# Estimates from a network trained on simulations for materials that may not exist (not first-principles results)

Compound & Space group & Theory & Result \\
\hline
Nb2VC2 & C2/m, no. 12 & ML-r2SCAN, quasi-harmonic to first order & mean linear thermal expansion coefficient at 300 K from r2SCAN 5.0 ppm/K \\
LaMg2Ge2 & P4/mmm, no. 123 & ML-r²SCAN & average linear thermal expansion coefficient at 300 K 14.5 ppm/K \\
C6H3ONCl4 & P21 & ML-r²SCAN & average linear thermal expansion coefficient at 300 K 24.7 ppm/K \\
HfO (hafnium(II) oxide) & P4/nmm, no. 129 & ML-r2SCAN, quasi-harmonic to first order & mean linear thermal expansion coefficient at 300 K from r2SCAN 7.2 ppm/K \\
La6O8(O2) & P21/c, no. 14 & ML-r²SCAN & average linear thermal expansion coefficient at 300 K 8.9 ppm/K \\
HfTi2Ga3C2 & Imm2, no. 44 & ML-r2SCAN, quasi-harmonic to first order & mean linear thermal expansion coefficient at 300 K from r2SCAN 8.5 ppm/K \\
Li2MgSi2 & F-43m, no. 216 & ML-r²SCAN & average linear thermal expansion coefficient at 300 K 20.7 ppm/K \\
ZnCaO2 & Cmcm, no. 63 & ML-r2SCAN, quasi-harmonic to first order & mean linear thermal expansion coefficient at 300 K from r2SCAN 11.0 ppm/K \\
Mg6AuIn & P4/mmm, no. 123 & ML-r²SCAN & average linear thermal expansion coefficient at 300 K 19.3 ppm/K \\
LaRhSb & I41md, no. 109 & ML-r²SCAN & average linear thermal expansion coefficient at 300 K 9.6 ppm/K \\
Cs8ZnIn10 & P4/nnc & ML-r2SCAN, quasi-harmonic to first order & mean linear thermal expansion coefficient at 300 K from r2SCAN 27.5 ppm/K \\
LaVAl2 & Cmcm, no. 63 & ML-r2SCAN, quasi-harmonic to first order & mean linear thermal expansion coefficient at 300 K from r2SCAN 11.4 ppm/K \\
Ce2YSi6Ni3Ru3 & I4mm & ML-r²SCAN & average linear thermal expansion coefficient at 300 K 8.4 ppm/K \\
CaTi5W2N8 & Imm2, no. 44 & ML-r2SCAN, quasi-harmonic to first order & mean linear thermal expansion coefficient at 300 K from r2SCAN 7.0 ppm/K \\
CaSi2O5 & Pbam, no. 55 & ML-r2SCAN, quasi-harmonic to first order & mean linear thermal expansion coefficient at 300 K from r2SCAN 6.6 ppm/K \\
Mg6Zn5Al & Cmmm, no. 65 & ML-r2SCAN, quasi-harmonic to first order & mean linear thermal expansion coefficient at 300 K from r2SCAN 22.6 ppm/K \\
CuScHf3Ge4Se12 & P1, no. 1 & ML-r2SCAN, quasi-harmonic to first order & mean linear thermal expansion coefficient at 300 K from r2SCAN 11.9 ppm/K \\
Y2Te3 (diyttrium tritelluride) & R-3m, no. 166 & ML-r2SCAN+rVV10 & average linear thermal expansion coefficient at 300 K 12.6 ppm/K \\
Sb (elemental antimony) & P21/m, no. 11 & ML-r2SCAN+rVV10 & average linear thermal expansion coefficient at 300 K 12.8 ppm/K \\
Y2Ni4ZnGe3 & P-4m2, no. 115 & ML-r2SCAN, quasi-harmonic to first order & mean linear thermal expansion coefficient at 300 K from r2SCAN 12.3 ppm/K \\
MgZnSn2O6 & R3, no. 146 & ML-r2SCAN, quasi-harmonic to first order & mean linear thermal expansion coefficient at 300 K from r2SCAN 7.9 ppm/K \\
LaTaO4 (lanthanum orthotantalate) & C2/c, no. 15 & ML-r2SCAN, quasi-harmonic to first order & mean linear thermal expansion coefficient at 300 K from r2SCAN 10.2 ppm/K \\
BaYGe & P4/nmm & ML-r2SCAN, quasi-harmonic to first order & mean linear thermal expansion coefficient at 300 K from r2SCAN 13.3 ppm/K \\
CdGa2SnP4 & I-4, no. 82 & ML-r2SCAN, quasi-harmonic to first order & mean linear thermal expansion coefficient at 300 K from r2SCAN 5.7 ppm/K \\
Li2Tb4SiRu2O14 & P21/c, no. 14 & ML-r2SCAN, quasi-harmonic to first order & mean linear thermal expansion coefficient at 300 K from r2SCAN 9.0 ppm/K \\
BaSn2 & P63/mmc, no. 194 & ML-r2SCAN, quasi-harmonic to first order & mean linear thermal expansion coefficient at 300 K from r2SCAN 14.8 ppm/K \\
ZrTi2Cu9 & I4/mmm & ML-r²SCAN & average linear thermal expansion coefficient at 300 K 12.3 ppm/K \\
NiZrIr2 & P1 & ML-r2SCAN, quasi-harmonic to first order & mean linear thermal expansion coefficient at 300 K from r2SCAN 7.9 ppm/K \\
RhPd2Al3 & P-3m1, no. 164 & ML-r2SCAN, quasi-harmonic to first order & mean linear thermal expansion coefficient at 300 K from r2SCAN 12.0 ppm/K \\
Hf2MoTl & P3m1, no. 156 & ML-r2SCAN, quasi-harmonic to first order & mean linear thermal expansion coefficient at 300 K from r2SCAN 8.3 ppm/K \\
FeGaSi & Pmmm, no. 47 & ML-r2SCAN, quasi-harmonic to first order & mean linear thermal expansion coefficient at 300 K from r2SCAN 11.0 ppm/K \\
Al4NNb3O16 & P21/m, no. 11 & ML-r2SCAN, quasi-harmonic to first order & mean linear thermal expansion coefficient at 300 K from r2SCAN 4.7 ppm/K \\